Calculated results with some random noise added

- bixbyite Sc2O3, N atom occupying an O site next to a missing Sc atom: approximate HSE06 association energy for N_O(0) + v_Sc(0) → N_O–v_Sc(0) 4.48 eV
- GaAs (F-43m), F_int [-1], zinc-blende: approximate r2SCAN hopping barrier for long-range diffusion (in all three dimensions) 0.57 eV
- Y2O3, Co interstitial in charge state +1, bixbyite, unpaired electrons: 2: approximate r2SCAN long-range migration barrier (in all three dimensions) 0.68 eV
- wurtzite AlN (P63mc), complex of a Zr atom occupying an Al site and a vacant N site: approximate HSE06 (0/-1) level measured from the valence band maximum 3.81 eV
- Ga2O3 (C2/m), Cl substituting O and migrating via a O vacancy in charge state +1, β-phase: approximate r2SCAN migration barrier (along [0 1 0]) 4 eV
- crystalline InGaZnO4, with Ga and Zn ordered in rows, H_i interstitial next to an oxygen interstitial: approximate HSE06 energy released by the reaction H_i(+1) + O_i(-2) → H_i–O_i(-1) 1.66 eV
- ZnS (F-43m), migration of interstitial Sb, zinc-blende, charge +1: approximate r2SCAN activation energy for migration (in all three dimensions) 0.48 eV
- silicon, Ge_Si-Ni_i pair: approximate HSE06 (remark: Ge_Si–Ni_i(0) is lower with its parts further apart) binding energy when E_F lies at mid-gap 0.19 eV